These calculated values have been blurred a little, so none is exact

Crystal & Space group & Case & Functional & Remark & Result \\
\hline
wurtzite AlN & - & oxygen-on-nitrogen substitution next to a boron-on-aluminum substitution & approximate HSE & - & acceptor level (-1/0) above Ev 5.22 eV \\
periclase (MgO) & - & magnesium monovacancy next to a scandium-on-magnesium substitution & approximate HSE & - & acceptor level (-1/0) above Ev 0.81 eV \\
α-quartz SiO₂ & - & native oxygen interstitial next to a zirconium-on-silicon substitution & approximate HSE & - & association energy ((Zr_Si–Oᵢ)⁺² from Zr_Si⁰ + Oᵢ⁺¹ + h⁺, positive if bound) 1.91 eV \\
β-Si₃N₄ & - & carbon-on-nitrogen substitution next to a boron-on-silicon substitution & approximate HSE & - & association energy (neutral defects, positive if bound) 1.07 eV \\
4H-SiC & P63mc & Be on Si's site next to Ga on Si's site & approximate HSE & - & double acceptor level (-2/-1) above Ev 0.91 eV \\
HfZrO₄ & No. 7 & tantalum-on-hafnium substitution next to a strontium-on-hafnium substitution, atomically ordered alloy & approximate HSE & the host may rearrange around Sr_Hf–Ta_Hf(+2); the host may rearrange around Sr_Hf–Ta_Hf(+1) & double donor level (+1/+2) below Ec 5.24 eV \\
wurtzite GaN & - & tin-on-gallium substitution next to an oxygen-on-nitrogen substitution & approximate HSE & - & association energy (Fermi level at the conduction band minimum, positive if bound) 0.79 eV \\
α-Al₂O₃ & No. 167 & aluminum monovacancy next to a nitrogen-on-oxygen substitution & approximate HSE & N_O–v_Al(+1) can rearrange into a lower defect; N_O–v_Al can rearrange into a lower defect; v_Al can rearrange into a lower defect & association energy ((N_O–V_Al)⁺¹ from N_O⁺¹ + V_Al⁰, positive if bound) 5.12 eV \\
diamond (C) & - & substitutional tin impurity next to a substitutional nitrogen impurity & approximate HSE & - & acceptor level (-1/0) above Ev 4.32 eV \\
β-Ga₂O₃ & - & helium interstitial migration, charge state 0 & approximate r²SCAN & - & [0 1 0] migration barrier 0.3 eV \\
HfO2 & Pca21 & N on O's site next to Sc on Hf's site & approximate HSE & - & association energy ((N_O–Sc_Hf)⁰ from N_O⁺¹ + Sc_Hf⁻¹, positive if bound) 0.43 eV \\
zinc-blende BN & - & aluminum interstitial migration, charge state +3 & approximate r²SCAN & - & 3D migration barrier 2.45 eV \\
2H-WS2 & P63/mmc & N on S's site next to interstitial H & approximate HSE & - & association energy (neutral defects, positive if bound) 3.66 eV \\
rutile TiO2 & P42/mnm & F on O's site next to Nb on Ti's site & approximate HSE & sensitive to the host's soft mode & donor level (0/+1) above Ev 3.25 eV \\
alpha-quartz GeO₂ & - & oxygen monovacancy next to a nitrogen-on-oxygen substitution & approximate HSE & N_O–v_O(+1) has rearranged away from the named sites; N_O–v_O(0) has rearranged away from the named sites & donor level (0/+1) above Ev 3.59 eV \\
c-Si & - & fluorine interstitial defect next to a substitutional antimony impurity & approximate HSE & - & association energy ((Sb_Si–Fᵢ)⁰ from Sb_Si⁺¹ + Fᵢ⁻¹, positive if bound) 0.52 eV \\